A fitted model's guesses for materials that may not exist

With ML-r²SCAN, we obtain for MgV2O6 in C2/m, no. 12 (remark: without LO-TO splitting) a maximum zone-center phonon frequency (no LO-TO splitting) of 969 cm^-1. With an ML model of the study of adsorption in HSE06 (starting from r²SCAN's structures), we obtain for the (01-11) surface plane of Eu3Al2Mo6In4C6 in P-3c1, no. 165 a HSE06 adsorption energy of O of -1.5 eV. With ML-r²SCAN, we obtain for a film of CuNi on ZrO2 (remark: a learned potential made the glass) an unrelaxed work of separation of 1.5 J/m^2. Calculations on Sc2Al in I4/mcm, no. 140 with ML-r²SCAN yield a G-modulus of 34 GPa. Calculations on Hf2TiNiCu2Al3 in Amm2 with ML-r²SCAN yield a G-modulus of 82 GPa. Calculations on ordered Hf0.5Ti0.5Ru in Pmn21, no. 31 with ML-HSE06 yield a formation enthalpy of -0.8 eV/atom. With ML-r²SCAN+U, we obtain for the (101) surface plane of Pd3SiO8 in C222, no. 21 an ionization energy of 6.9 eV. Calculations on CaNiP2O7 in P21/c, no. 14 with ML-r²SCAN+U yield a conduction-band effective mass of 35 m_e. With ML-r²SCAN+U, we obtain for Ac2MgMnO6 in C2/m (remark: without LO-TO splitting) a maximum zone-center phonon frequency (no LO-TO splitting) of 718 cm^-1. Calculations on a dilute solid solution of chromium in Al in Fm-3m, no. 225 with ML-r²SCAN yield a solution energy referenced to the solute's elemental chemical potential of -0.4 eV. Calculations on Cs2CaO2 in P-3m1 with ML-r²SCAN yield a formation enthalpy of -1.8 eV/atom. With ML-r²SCAN+rVV10, we obtain for the Ru2Si(010)/SrAg5(10-10) interface (remark: this method failed a lab check) an interfacial work of separation of 2.5 J/m^2. With ML-HSE06, we obtain for antimony on the tin site in Cu2MgSnSe4 in I-4, no. 82 (remark: further charges may be stable) a (+1/0) defect level above the top of the valence band of 0.6 eV. With an ML model of a dielectric-dependent hybrid with spin–orbit coupling, we obtain for the interface of K0.5Na0.5Ta0.25Nb0.75O3 with K0.5Ag0.5Ta0.25Sb0.75O3, strained to NaTa0.25Nb0.75O3 (001) (remark: this method failed a lab check) a CBM of K0.5Ag0.5Ta0.25Sb0.75O3 relative to K0.5Na0.5Ta0.25Nb0.75O3 of -0.2 eV. With ML-HSE06, we obtain for ZnRe2O8 in P-3m1, no. 164 an estimated electronic band gap of 5.6 eV. With ML-r²SCAN+rVV10, we obtain for Fm-3m Cu(100) on I-42m Zr3GeO8(101) (remark: this method failed a lab check) an interfacial work of separation of 1.3 J/m^2. With ML-r²SCAN+rVV10 with HSE06 band edges, we obtain for Al on Zn's site in CdZn4Te4S in Imm2 (in the growth that favours it most) (remark: further charges may be stable) a formation energy ΔEf with the Fermi level at the center of the bandgap of 0.3 eV. With ML-r²SCAN, we obtain for the (110) surface plane of YCo2Al5 in Immm, no. 71 a surface energy γ of 1.7 J/m^2. With ML-r²SCAN+U, we obtain for RbTlUCl6 in P-31c, no. 163 a conduction-band effective mass of 33 m_e. With ML-r²SCAN+rVV10, we obtain for R-3m Bi(01-12) on Pm-3m Mg3NF3(100) (remark: this method failed a lab check) an interfacial work of separation of 0.4 J/m^2. With ML-HSE06, we obtain for Fr2MgO2 in I4/mmm, no. 139 an estimated electronic band gap of 3.0 eV. With ML-r²SCAN, we obtain for CrGe2Sb in P-31c a Drude plasma energy ħΩ_p of 2.8 eV. With an ML model of a learned potential, we obtain for a-(SiO2)0.758(La2O3)0.242 a density of 4.0 g/cc. With ML-r²SCAN, we obtain for Sc2Ru3Cu in R-3m a bulk modulus K of 177 GPa. With ML-r²SCAN, we obtain for amorphous Ge32Zr8Se42Te18 (remark: a learned potential made the glass) a static relative permittivity of 16. With ML-r²SCAN+rVV10, we obtain for the RbAgO(101)/ZnO(11-20) interface, coincidence cell 2 (remark: this method failed a lab check) an interfacial work of separation of 0.8 J/m^2. With ML-r²SCAN+rVV10, we obtain for Ag2SrS2 in P-3m1, no. 164 a bulk modulus K of 64 GPa. With ML-GGA-PBEsol, we obtain for the (010) surface plane of ordered Ga0.8Al0.2 in Imma, no. 74 a vacuum work function of 4.4 eV. Calculations on the (001) surface plane of BaV3NS4 in Cm, no. 8 with ML-r²SCAN yield a vacuum work function of 2.2 eV. Calculations on Y5Ru4Cu in P4/mmm, no. 123 with ML-r²SCAN yield a Drude plasma energy ħΩ_p of 5.3 eV. Calculations on a-(HfO2)0.821(SrO)0.154(Al2O3)0.026 with ML-r²SCAN with HSE06's shift (remark: a learned potential made the glass; this method failed a lab check) yield an estimated band gap energy by the Tauc method of 5.6 eV. Calculations on the interface of SrTi0.75Sn0.25O3 with BiInO3, strained to AgNbO3 (001) with an ML model of a dielectric-dependent hybrid with spin–orbit coupling (remark: this method failed a lab check) yield a VBM of SrSn0.25Ti0.75O3 relative to BiInO3 of -0.9 eV.